cubic ordered K0.5Li1.5S (#227)
functional: ML-DFT (r2SCAN)
bulk modulus: 34.1 GPa